Estimated by a model fitted to DFT

ML-estimated r²SCAN+rVV10 gives Ga(010) on KCl(001) (rock salt structure) (remark: this method failed a lab check: a work of adhesion's change between two substrates) a work of separation W_sep of 0.27 J m-2.
ML-estimated r²SCAN+rVV10 predicts that the orthorhombic SrCaSi(001)/tetragonal SnO2(100) interface has a work of separation W_sep of 2.21 J m-2.
ML-estimated r²SCAN+rVV10 gives P-3m1 TiTe2(0001) on P6/mmm YCu5(0001) a work of separation W_sep of 1.48 J m-2.
ML-estimated r²SCAN+rVV10 predicts that the hexagonal CuAlO2(11-20)/monoclinic HfZrO4(10-2) [ferroelectric hafnia (210)] interface has a work of separation W_sep of 2.05 J m-2.
ML-estimated r²SCAN+rVV10 gives the NaCl-type HgPo(100)/NaCl-type ThSe(100) interface a work of separation W_sep of 1.74 J m-2.
ML-estimated r²SCAN+rVV10 gives the orthorhombic V3B4(110)/orthorhombic Ag2GeS3(110) interface (remark: this method failed a lab check: work of separation) a work of separation W_sep of 2.14 J m-2.
ML-estimated r²SCAN+rVV10 gives the rhombohedral ZnSnF6(01-12)/rhombohedral CaMgC2O6(10-11) interface a work of separation W_sep of 0.64 J m-2.
ML-estimated r²SCAN+rVV10 gives the hexagonal Co(0001)/cubic CoSi(111) interface a work of separation W_sep of 3.75 J m-2.
ML-estimated r²SCAN+rVV10 gives the trigonal SiTe2(01-11)/rhombohedral RbLaO2(10-14) interface (remark: this method failed a lab check: work of separation) a work of separation W_sep of 0.51 J m-2.
ML-estimated r²SCAN+rVV10 gives the cubic SiGe(110)/tetragonal WO3(001) interface a work of separation W_sep of 1.07 J m-2.
ML-estimated r²SCAN+rVV10 predicts that P63/mmc Cr2AlC(0001) on Cmc21 Al4CO4(110) (remark: this method failed a lab check: work of separation) has a work of separation W_sep of 1.24 J m-2.
ML-estimated r²SCAN+rVV10 predicts that the cubic NiAl(110)/face-centered cubic Au(100) interface has a work of separation W_sep of 2.88 J m-2.
ML-estimated r²SCAN+rVV10 gives the trigonal Ag2F(10-10)/L21 Co2MnSn(100) interface a work of separation W_sep of 2.61 J m-2.
ML-estimated r²SCAN+rVV10 predicts that the Cu3Au-type VIr3(111)/hexagonal CaIn2P2(0001) interface (remark: this method failed a lab check: work of separation) has a work of separation W_sep of 2.72 J m-2.
ML-estimated r²SCAN+rVV10 predicts that the MoSi2-type OsAl2(001)/trigonal HfS2(0001) interface has a work of separation W_sep of 1.19 J m-2.
ML-estimated r²SCAN+rVV10 predicts that Pbam Bi2Al4O9(010) on Pnma Sb2Se3(100) has a work of separation W_sep of 0.22 J m-2.